Machine-learning estimates, not calculations

{"compound": "R-3m Sb(0001) on Pm-3m TiRe(100)", "method": "estimated r2SCAN+rVV10", "work per unit area to separate the interface into two free surfaces [J/m²]": 2.67}
{"compound": "ruthenium dioxide (101) grown on Cr3C (001)", "method": "estimated r2SCAN+rVV10", "work per unit area to separate the interface into two free surfaces [J/m²]": 5.2}